In place of calculations or measurements, all entries below give a machine-learned model's estimate of what the named method would yield. Some random noise has been added.

With surrogate r2SCAN, the interfacial dopant segregation energy for an extra Cr atom between lattice sites located at the Si(001)/PtZn boundary (remark: an idealized interface) is -1.6 eV.
Next is a layer of Au(001) on a substrate of ScB2(10-11) (aluminium diboride type) with an amount of F equivalent to 1 ML sandwiched between them (remark: this method has passed no lab check, and failed one on pairs that react), where surrogate r²SCAN+rVV10 puts the work of separation at 0.29 J m-2.
Surrogate r2SCAN predicts the segregation energy (final minus initial energy as the dopant leaves the semiconductor interior for the best interface site) for the Sc0.6La0.4O1.5/Si(001) heterointerface hosting Sb occupying one Si site (remark: an idealized interface; a learned potential made the glass) to be -0.5 eV.
Our surrogate HSE06 estimate of the binding energy (positive if they attract) (between neutral defects) for a Ba–C defect pair (Ba$_{\mathrm{Si}}$–C$_{\mathrm{i}}$) in zinc blende SiGe (No. 216, alloy in an ordered configuration) is 1.0 eV.
According to surrogate r2SCAN, the interfacial work of separation for a layer of TiN(001) on a substrate of TiO2-ended SrTiO3(001) (cubic perovskite type) with 1.1e15 atoms/cm² of N sandwiched between them (remark: not checked against measurements) equals 0.15 J m-2.
According to surrogate HSE06, the pair binding energy (energy of the isolated neutral defects minus that of the neutral pair) for the nearest-neighbour pair of F on the S sublattice and an adsorbed Hf atom in 1L-MoS2 equals 3.0 eV.
If you need the relaxed work of separation (cost per unit area of detaching the film, with the impurity on the more favourable face) for the W(110)/HfC(001) (rock salt type) interface after the addition of H at 2.3 atoms per nm² (remark: this method has passed no lab check, and failed one on pairs that react), surrogate r²SCAN+rVV10 gives 3.1 J m-2.
According to surrogate HSE06, the binding energy (positive if they attract) (between neutral defects) for the bismuth–silicon complex (Bi_{S}–Si_{S}) in molybdenite (molybdenum disulfide) (P63/mmc, #194) equals about 0.6 eV.
Applied to the H_i-Be_Al associate in rhombohedral AlLaO3 (R-3c, #167), surrogate HSE06 gives the E_b (neutral defects, energy released on pairing) as 5.0 eV.
Based on surrogate r2SCAN, the segregation energy per dopant atom for substitutional Te on the Ge site at the plane of contact between Bi and Ge(111) (remark: an idealized interface) is estimated at -1.6 eV.
According to surrogate HSE06, the association energy (neutral pair from neutral constituents, isolated defects minus complex) for the As–N complex (As(Al)–N(O)) in θ-Al2O3 equals 5.50 eV.
For a film of Al(111) on LiF(001) (rock salt type) with 0.58 ML of C at the interface (remark: this method failed a lab check: a work of adhesion's change between two substrates), the relaxed separation work at the surrogate r²SCAN+rVV10 level of theory is 0.2 J m-2.
Surrogate HSE06 predicts the E_bind for neutral defects (positive = bound) for Ca on Si's site next to P on O's site in ZrSiO4 (I41/amd) to be 5.1 eV.
